Estimates, from a fitted model

compound | ML-estimated electronic dielectric constant
ScGaO3 = 3.9
Ba2Zn2Au12O22 = 6.1
As2BaO6 = 3.1
HSe2Y = 5.6
CdS4Tb2 = 5.4
PbCu3Zr4O12 = 5.4
Sr3PAs = 7.8
NaGaGeS4 (R-3) = 4.5
Cr0.8Sn0.2TeSe4 = 13
CeSn3N5 = 7.6
Al4SiO8 = 2.7
BaLaO4Y = 4.1
Y0.73Hf0.27O1.9 = 4.0
Zn0.12Co0.88O = 5.1
KAg2Cl3 = 3.2
cobalt thiogallate = 6.3